Compound & Symmetry & System & Method & Remark & Ionization potential [eV] \\
\hline
C2O6SrZn & R-3, no. 148 & (0001) facet, from the bulk band edges & ML-DFT (r2SCAN) & - & 6.69 \\
Na3BS3 (sodium orthothioborate) & P21/c, no. 14 & (001) facet, from the bulk band edges & ML-DFT (r2SCAN) & - & 4.56 \\
LaSeO4 & Cmmm & (010) surface, from the bulk band edges & ML-r2SCAN+U & - & 6.32 \\
Ba3Ga2O8Ti & P-3m1, no. 164 & (11-22) facet, from the bulk band edges & ML-hybrid DFT (HSE06) & - & 5.61 \\
Ba2PuTcO6 & Fm-3m & (110) surface, from the bulk band edges & ML-hybrid DFT (HSE06) & - & 5.11 \\
O12Pt3Sc4 & R-3, no. 148 & (01-12) facet, from the bulk band edges & ML-hybrid DFT (HSE06) & - & 6.16 \\
NO3Sr2Ta & Cmcm, no. 63 & (100) facet, from the bulk band edges & ML-DFT (r2SCAN) & - & 2.74 \\
Ba2O2Sb2Se3 & C2/m, no. 12 & (20-1) facet, from the bulk band edges & ML-r2SCAN+rVV10 & - & 4.45 \\
CuErO3Sr & Cmcm, no. 63 & (130) facet, from the bulk band edges & ML-hybrid DFT (HSE06) & 4f levels left out & 4.50 \\
Ge3Pd2PtSe3S6 & Pnc2 & (010) surface, from the bulk band edges & ML-r2SCAN+rVV10 & - & 6.03 \\
CdMgO2 & R-3m, no. 166 & (11-26) facet, from the bulk band edges & ML-hybrid DFT (HSE06) & - & 6.17 \\
Cu2MoO5 & C2/m, no. 12 & (100) facet, from the bulk band edges & ML-DFT (r2SCAN) & - & 6.41 \\
F9Nb3Sc2 & C2/m, no. 12 & (110) facet, from the bulk band edges & ML-hybrid DFT (HSE06) & - & 4.46 \\
AcAlS3 & Pnma, no. 62 & (101) facet, from the bulk band edges & ML-hybrid DFT (HSE06) & - & 6.38 \\
Pd2OCl2 & I41/amd & (100) surface, from the bulk band edges & ML-hybrid DFT (HSE06) & - & 7.05 \\
MnSbF9 & P-3 & (0001) surface, from the bulk band edges & ML-r2SCAN+rVV10 & - & 10.73 \\
Cs3I5TeZr & Cmmm, no. 65 & (021) facet, from the bulk band edges & ML-hybrid DFT (HSE06) & - & 5.06 \\
OsSSb & P21/c, no. 14 & (100) facet, from the bulk band edges & ML-hybrid DFT (HSE06) & - & 5.29 \\
Cu3K2P2Rb & R-3m, no. 166 & (10-11) facet, from the bulk band edges & ML-hybrid DFT (HSE06) & - & 2.70 \\
Ba5Ge5O14 & C2 & (100) surface, from the bulk band edges & ML-r2SCAN+U & - & 5.14 \\
Rb2KIrH6 & Fm-3m & (110) surface, from the bulk band edges & ML-hybrid DFT (HSE06) & - & 5.35 \\
CaO (burnt lime) & Fm-3m, no. 225 & (100) facet, from the bulk band edges & ML-DFT (r2SCAN) & - & 4.38 \\
LiNO3 & R-3c & (10-14) surface, from the bulk band edges & ML-DFT (r2SCAN) & - & 7.70 \\
Mg5SSe3Te & R-3m, no. 166 & (11-26) facet, from the bulk band edges & ML-hybrid DFT (HSE06) & - & 4.58 \\